Estimates from a network trained on simulations for possibly hypothetical materials (not calculations):

ML-DFT-r2SCAN gives tetragonal CoNi$_{2}$Bi$_{3}$W$_{2}$C$_{4}$ in I$\bar{4}$, #82 an interband part of Im ε(ω) at a photon energy of 2 eV of 19.3.
ML-DFT-r2SCAN gives monoclinic W$_{42}$Tc$_{6}$Si$_{11}$ in Pm, #6 an interband part of Im ε(ω) at a photon energy of 2 eV of 28.1.